# Properties predicted by machine learning for materials that may not exist (not first-principles results)

When MgTi(PO₄)₂ (space group C2/m) is calculated with ML-r2SCAN, the hole effective mass mp* is 2.61 m_e.